Compound, Symmetry, Functional, me* [m₀]
AlSb3(TaO4)6, R3, ML-DFT-r2SCAN, 1.20